RbErBaSe3(010) slab in Cmcm; ML-r²SCAN (remark: 4f levels left out); ionization potential (IP): 3.1 eV
melt-quenched amorphous Si-H-C-O (19 at.% H, 16 at.% C and 3 at.% O, balance Si, mass density 2.374 g cm⁻³); ML-r²SCAN+rVV10 (remark: a learned potential made the glass); formation energy per atom: 0.1 eV/atom
Na10Zn4O9 in P4_2/nmc; ML-r²SCAN (remark: without LO-TO splitting); highest phonon wavenumber at q = 0 (without LO–TO splitting): 584 cm^-1
YBiTeI2Cl2 in P2_1, temp. 300 K; ML-r²SCAN+rVV10; isotope-pure lattice thermal conductivity (LTC): 0.7 W/m-K
P21/c Bi2O3(010) on P-3m1 SnS2(0001); ML-r²SCAN+rVV10 with HSE06 band edges; VBO (Bi2O3 relative to SnS2): 1.4 eV
Bi2Ga2SeSr3 in C2; ML-r²SCAN; static dielectric constant ε0: 20
MgCdFe4Se8 in I-4; ML-r²SCAN; predicted band-gap energy: 0.9 eV
KCs2ScCl6 in R3; ML-r²SCAN+rVV10; heat of formation: -2.5 eV/atom
CdTe2 in C2/c; ML-r²SCAN+rVV10; B0: 32 GPa
Cu(111) on CaWO4(001) (scheelite structure); ML-r²SCAN+rVV10 (remark: this method failed a lab check); ideal work of separation: 0.5 J m⁻²
NdMgZn10 in P-4m2; ML-r²SCAN; plasma energy: 4.9 eV
melt-quenched amorphous S-Rh-Si (10 at.% Rh and 8 at.% Si, balance S); ML-HSE (remark: a learned potential made the glass); predicted gap without tail states: 2.7 eV